# Estimates from a network trained on simulations for materials that may not exist (not calculations)

1. AgCuWS4 (space group C2/c): ML-DFT-HSE06 clamped-ion dielectric permittivity ε(∞) 5.44
2. AgBi₂InS₅ (space group C2/m, monoclinic), temperature: 300: ML-r2SCAN+rVV10 average lattice thermal conductivity κ_L at 300 K without isotope scattering (Boltzmann transport equation, r2SCAN) 0.82 W m⁻¹ K⁻¹